Output of a DFT surrogate for materials that may not exist:

RbCoAs (P4/nmm), (001) surface by ML-r2SCAN -> surface energy 0.07 J/m2
Pm-3m PrMg(111) on P63mc CdS(10-10), fit 2 by ML-r2SCAN+rVV10 with HSE06 band edges (remark: this method failed a lab check; 4f levels left out) -> electron barrier -0.06 eV
Ba2CaTe3 (barium calcium telluride) (P-3m1, #164), I-for-Te substitution (I_Te) by ML-HSE06 (remark: further charges may be stable) -> transition level above valence band (+1/0) 2.16 eV
intermetallic MgPd7Cu4 (P-1, #2) by ML-r2SCAN+rVV10 -> shear modulus 53 GPa